Please note that all values here are machine-learned estimates of the indicated method's results, not actual calculations or measurements. Some random noise has been added.

Estimated relaxed adhesion energy (work per area to split the interface, minimized over which surface keeps the impurity) for Mg(0001) bonded to V-terminated V3Si(001) with Mg at an areal density of 4.6 nm^-2 in between (remark: not checked against measurements) (ML-DFT-r2SCAN): about 1.55 J m-2.
Our ML-DFT-r2SCAN estimate of the work of separation for Sn(100) deposited over 9.9e14 P atoms per square centimetre on polar orthorhombic hafnia-structured ZrO2(110) (remark: not checked against measurements) is about 0.26 J m-2.
This section concerns Ni2B(112) covered first with F at 4.2 atoms per nm² and then with Ag(111) (remark: not checked against measurements), whose relaxed adhesion energy (work per area to split the interface, minimized over which surface keeps the impurity) in ML-DFT-r2SCAN is 1.0 J m-2.
The ML-DFT-r2SCAN functional places the separation energy per unit area (after relaxation, impurity kept on the side that minimizes the energy) for the interface between Ag(001) and tungsten carbide-structured TaN(10-10) containing S at a coverage of 0.27 ML (remark: not checked against measurements) at about 0.43 J m-2.
The relaxed interfacial work of separation obtained with ML-DFT-r2SCAN for Bi(0001) deposited over 5.8e14 Mg atoms per square centimetre on MgB-terminated MgB2(10-14) (remark: not checked against measurements) is 1.0 J m-2.
The work of separation (relaxed, with the impurity staying on whichever surface gives the lower energy) that ML-r2SCAN+rVV10 assigns to Cr(110) deposited over 3.6 atoms of O per square nanometre on tetragonal zirconia-structured HfO2(101) (remark: this method failed a lab check: a work of adhesion's change between two substrates) is 1.7 J m-2.
At the ML-r2SCAN+rVV10 level, the relaxed work of separation for Os(0001) deposited over 10.2 F atoms per square nanometre on PdCoO2(01-12) (remark: this method has passed no lab check, and failed one on pairs that react) is 1.5 J m-2.
As for the Sn(100)/MoB2(10-14) boundary decorated with Al at a coverage of 0.40 ML (remark: this method has passed no lab check, and failed one on pairs that react), the work of separation (relaxed, with the impurity staying on whichever surface gives the lower energy) with ML-r2SCAN+rVV10 comes out at 1.4 J m-2.
